Estimates, from a fitted model

ML-estimated ionization energy [electron-volts]:
Zn1.72Sn0.28N2 (P63mc) | 5.58
FBr | 8.08
Sr2BaSb2 (P-3m1) | 3.54
AgCBrO | 6.74
Ca3AsBr7S | 6.69
ZnBaSeF | 4.80
Mn3Ca6P2N4 | 2.71
Ge0.99Si0.01O2 | 9.40
Cu2SrS2 | 4.71
ZrBrCl3 | 8.10
Ga3AsP2 | 5.78
Tb2CoGe4O12 | 6.43
ZnSi2H2N3OI | 6.72
Cs0.2Rb0.8Br | 6.75
SH12Au2C4N8 | 6.80
AgCs2Sb | 2.74
BiCl9Pb3 | 7.45
Zn2Pr3CaP5 | 4.35
Te0.93Se0.07 | 5.32
Ge2OS | 5.78
ZrTe1.49O0.51 | 5.35
Pb0.99Pd0.01Cl2 | 7.36
ZnCa2P2 (Cmc2_1) | 3.95
CuCSO | 6.23
Al3Tl5ReCl18 | 6.79
B2S | 6.43
ZrS0.96Se1.04 | 6.48
CsPb0.5Sn0.5Cl3 | 6.17
SrIr0.98Nb0.02O3 | 4.83
InLi3Sb2Br12 | 7.15
AgZnCs2Si5O5N5 | 5.26
CaLiSb | 4.03